Machine-learning estimates, not calculations

compound	functional	remark	work of separation [J m-2]
F-43m NiMnSb(110) on I4/mmm Pr2O2Te(103)	surrogate r2SCAN+rVV10	this method failed a lab check: work of separation	1.15